An interstitial H atom in Y$_{2}$W$_{3}$O$_{12}$ (yttrium tungstate) (Pbcn) (under the most favorable growth conditions for the defect) was studied in ML-r2SCAN with HSE06 band edges (remark: further charges may be stable), where its midgap formation energy equals 0.92 eV. P4/mmm FePt(001) on Fm-3m MgO(100), fit 2 was studied in ML-r2SCAN+rVV10 with HSE06 band edges (remark: this method failed a lab check), where its electron injection barrier equals 3.75 eV. the YMg(100) [Pm$\bar{3}$m]/NaScO$_{2}$(0001) [R$\bar{3}$m] interface was studied in ML-r2SCAN+rVV10 (remark: this method failed a lab check), where its work of separation equals 0.75 J/m2. Pd solute in Rh at 800 K was studied in ML-r²SCAN, where its Gibbs energy of GB segregation equals -0.24 eV.